Approximate values from a learned model (not simulated directly)

ML-r²SCAN+rVV10 run on bilayer HfGeTe4 (remark: this method failed a lab check) finished: work of separation = 0.345 J/m²
an ML model of a dielectric-dependent hybrid + SOC run on β-Ga1.25Al0.75O3/β-In0.5Al1.5O3 heterojunction, pseudomorphic on β-Al1.25Ga0.75O3(001) (remark: this method failed a lab check) finished: valence band lineup (β-Al0.75Ga1.25O3 measured from β-Al1.5In0.5O3) = 0.09 eV
ML-r²SCAN run on LaScMg4 in Immm finished: Drude plasma energy ħΩ_p = 3.20 eV
ML-r²SCAN+rVV10 run on AlInFeCuH6 in P-1 finished: enthalpy of formation = 0.02 eV/atom
ML-r²SCAN+rVV10 with HSE06 band edges run on VRh3(100)/La2Sn2O7(100) (remark: this method failed a lab check) finished: φ_Bn = 0.83 eV
ML-HSE06 run on MgScAlSe4 in Pnma, vanadium incorporated on the Mg sublattice (remark: further charges may be stable) finished: ε(0/1+) − E_v = 0.79 eV
ML-r²SCAN run on ZnO(10-10) contacted by ScPt finished: interfacial energy σ = -2.80 J/m²
ML-r²SCAN run on V12InPbGe4C6 in P21/m finished: shear elastic modulus = 83 GPa
ML-r²SCAN run on amorphous As66Mg34 oxide (remark: a learned potential made the glass) finished: formation energy per atom = -2.22 eV/atom
ML-HSE06 run on NiCrO4(112) surface in Cmcm, from the bulk band edges finished: IP = 8.69 eV
ML-r²SCAN+rVV10 with HSE06 band edges run on Ru(0001)/GaAs(110) (remark: this method failed a lab check) finished: φ_Bn = 0.36 eV
ML-r²SCAN run on Al4ZnCuTe3AsS4(10-1) surface in P21/m finished: surface energy σ = 0.29 J/m²
ML-GGA-PBEsol run on HfSc3Co4Si4 in Pnma finished: bulk resistivity at room temperature = 101 μΩ cm
ML-r²SCAN run on GaZr on amorphous ZrO2 with 2 O/nm² between them (remark: a learned potential made the glass) finished: unrelaxed work of separation = 3.56 J/m²
ML-r²SCAN run on a-Si0.64La0.24B0.12O0.331N0.993 (remark: a learned potential made the glass) finished: static relative permittivity = 12.8
ML-r²SCAN+rVV10 run on film of BaSnF6(10-10) on Mg3Sb2(0001) (remark: this method failed a lab check) finished: work of separation = 0.96 J/m²
ML-r²SCAN run on rock-salt ThP finished: shear elastic modulus = 58 GPa
ML-r²SCAN run on CH7N9 in P21/c, at 300 K finished: lattice contribution to thermal conductivity in the isotopically pure limit = 1.93 W/m-K
ML-r²SCAN run on largely disordered MoTl on amorphous ZrO2 (remark: a learned potential made the glass; this method failed a lab check) finished: metal gate effective work function = 3.96 eV
ML-HSE06 run on RbBaTaS4 in Pnma finished: electronic contribution to the dielectric constant = 4.11
ML-r²SCAN with HSE06's shift run on amorphous 57Ta2O5-43La2O3 (mol%) (remark: a learned potential made the glass; this method failed a lab check) finished: estimated Tauc gap = 5.03 eV
ML-r²SCAN+rVV10 with HSE06 band edges run on W(110) on C(111) (diamond type) finished: φ_Bn = 4.05 eV
ML-r²SCAN run on Cd4BeTe5(121) surface in I-4 finished: surface energy σ = 0.31 J/m²
ML-r²SCAN+rVV10 run on amorphous 61.6WO3-16.3Al2O3-22.1TiO2 (mol%) (remark: a learned potential made the glass) finished: formation energy per atom = -2.60 eV/atom